Within ML-r²SCAN+rVV10, amorphous Y0.63Mg0.2Zr0.17O0.887N0.399 (remark: a learned potential made the glass) is found to have a gravimetric density of 4.8 g/cm^3.
lithium strontium phosphate (space group Pna21) was studied in ML-r2SCAN meta-GGA, where its rigidity modulus equals 39 GPa.
Within ML-r2SCAN meta-GGA, ordered Ba0.5Sr0.5Dy2O4 (space group Pmc21) is found to have a bulk modulus B_0 of 128 GPa.
ZnTiO3(0001) (ilmenite structure) with an Os(0001) overlayer was studied in ML-r²SCAN+rVV10 with HSE06 band edges, where its n-type Schottky barrier equals 2.1 eV.
Within ML-r2SCAN meta-GGA, SmY4V4B3O22 (space group C222) is found to have a static relative permittivity of 11.
The (0001) surface of Hf4AlC2P (space group P-6m2) was studied in an ML model of the study of adsorption in HSE06+D4 (starting from r²SCAN's structures), where its E_ads(Cl) from HSE06+D4 equals -3.3 eV.
the AlSb(001)/RuZn3 interface was studied in ML-r2SCAN meta-GGA, where its specific interfacial energy equals 0.8 J/m^2.
Within ML-r2SCAN meta-GGA, Ca2Mn2ZnCdP2 (space group R3m) is found to have a predicted E_g of 0.0 eV.
La2Rh3 intermetallic (space group Immm) was studied in ML-r2SCAN meta-GGA, where its heat of formation equals -0.7 eV atom⁻¹.
the francium rubidium tin oxide FrRbSnO3 (space group C2/c) was studied in ML-r2SCAN meta-GGA, where its valence-band hole effective mass equals 4 m0.
Within ML-r²SCAN+rVV10, the neodymium silver telluride NdAgTe2 (space group P-421m) is found to have a heat of formation of -1.1 eV atom⁻¹.
Ni4Zn8In intermetallic (space group I4/mmm) was studied in ML-r2SCAN meta-GGA, where its heat of formation equals -0.2 eV atom⁻¹.
the strontium cadmium sulfide SrCd2S3 (space group Cmc21) was studied in ML-r2SCAN meta-GGA, where its lattice contribution to the thermal conductivity at room temperature (directional average, single isotope per element, r2SCAN + BTE) equals 1.9 W/m·K.
Ir2Te (space group Pnma) was studied in ML-r2SCAN meta-GGA, where its ρ(300 K) equals 68 micro-ohm cm.
Within ML-HSE06 hybrid DFT, ZrW2O8 (space group P-4m2) is found to have an ε_inf of 3.5.
C6Ca3Hf8In4Si (space group I4/mmm) was studied in ML-r2SCAN meta-GGA, where its heat of formation equals -0.7 eV atom⁻¹.
Y21In7NiS12 (space group R3m) was studied in ML-r2SCAN meta-GGA, where its ρ(300 K) equals 99 micro-ohm cm.
Within ML-r²SCAN+rVV10, the nickel beryllium fluoride Ni4Be3F (space group P4/mmm) is found to have a predicted E_g of 0.0 eV.
Within ML-r²SCAN+rVV10, the (021) facet of Br2Cl2Cs2Cu (space group Cmce) (from the bulk band edges) is found to have a valence band maximum below the vacuum level of 5.7 eV.
Within ML-r²SCAN+rVV10, AgCu2TaTe2Se2 (space group Cmm2) is found to have a lattice contribution to the thermal conductivity at room temperature (directional average, single isotope per element, r2SCAN + BTE) of 4 W/m·K.
Within ML-r2SCAN meta-GGA, the (11-22) surface of MgSnTeO6 (space group P312) (from the bulk band edges) is found to have a valence band maximum below the vacuum level of 8.2 eV.
Within ML-r2SCAN meta-GGA, the (110) facet of Sr5Mg6Ga6 intermetallic (space group Im-3m) is found to have a specific surface energy of 0.7 J/m^2.
Within ML-r2SCAN meta-GGA, the (110) surface of PtGe (space group P4/mmm) is found to have a specific surface energy of 0.5 J/m^2.
Within an ML model of the study of adsorption in HSE06 (starting from r²SCAN's structures), the (111) facet of niobium osmium boride NbOsB (space group Cmcm) is found to have a HSE06 ΔE_ads(H) of -0.9 eV.
Within ML-HSE06 hybrid DFT, IPS2Zn4 (space group Pmn21) is found to have a predicted E_g of 2.9 eV.
Within ML-r²SCAN on a learned potential's paths, Ti vacancy (V(Ti)) diffusion in CN3Ti5 (space group R3m) (path: the easiest) is found to have a migration energy barrier of 3.2 eV.
Within ML-r²SCAN+rVV10, amorphous (BaO)0.895(Al2O3)0.105 (remark: a learned potential made the glass) is found to have a formation energy of -3.0 eV atom⁻¹.
Within ML-r²SCAN+rVV10, bilayer TaNiTe3 (remark: this method failed a lab check) is found to have a separation work of 0.35 J/m^2.
1L-MoTe2 in contact with In(101) was studied in ML-r²SCAN+rVV10 with HSE06 band edges (remark: this method failed a lab check), where its n-type Schottky barrier equals 0.4 eV.
the junction between Al0.9375Ga0.0625As0.3125P0.6875 and AlxGa1−xAs (x = 0.375) grown on GaAs0.75P0.25(110) was studied in ML-HSE06 with spin–orbit coupling (remark: this method failed a lab check), where its barrier height for electrons going from Al0.9375Ga0.0625As0.3125P0.6875 to Al0.375Ga0.625As equals 0.4 eV.
Within ML-r2SCAN meta-GGA, NSiTi3 (space group Cmcm) is found to have a rigidity modulus of 121 GPa.
Within ML-r²SCAN and r²SCAN+rVV10, cesium tetrachloropalladate(II) (space group P4/mmm) is found to have an ε_inf of 2.7.